Estimates, from a fitted model

Columns: ML-estimated phononic thermal conductivity [W/(m K)]; ML-estimated Debye characteristic temperature [K]; ML-estimated bulk modulus B [GPa]; ML-estimated melting temperature [K]
TiGe: 9.7, 473, 130, 1821
Na2SnSe2: 0.79, 203, 24, 910
O10 Pb3 Si5: 3.03, 317, 57, 1190
Ce2 I1 S1 [#12]: 3.21, 196, 50, 1786
Mo3 Rb2 S6: 3.25, 233, 40, 1394
NbSnOs2: 6.9, 298, 260, 2208
Cd1 Te7 Y4: 1.40, 191, 45, 1585
Ge1 Sb1 Se3: 1.07, 197, 35, 842
C1 S3 Ti3: 7.0, 496, 90, 1889
half-Heusler DyPdSb: 4.68, 266, 100, 1784
Se3 Si1 Sn1: 1.06, 178, 23, 932
Pt0.995Rh0.005Sb2: 6.9, 289, 150, 1481
Ge2 Sb2 Se5: 0.62, 212, 44, 837
Gd0.455Fe4Sb11.97Ce0.455 [#204]: 1.33, 295, 90, 1200
As2 Ca2 Sr1: 2.82, 267, 38, 1715
Bi2 Mg1 Te4: 0.91, 176, 37, 958
Br5 Ca1 H3: 0.80, 158, 14, 437
B6 Cu5 O6: 8.2, 417, 68, 1102
MnGa2Ni9: 8.9, 422, 180, 1431
Pr0.9Fe3.4Ta0.6Sb12: 1.24, 297, 90, 1234
TbAl3Pd2: 6.9, 377, 120, 1807
As4 In2 Sr3: 1.30, 237, 46, 1478
O6 Pt1 Ta2 [#12]: 7.9, 392, 230, 1941
YAl8Co2: 5.7, 518, 100, 1470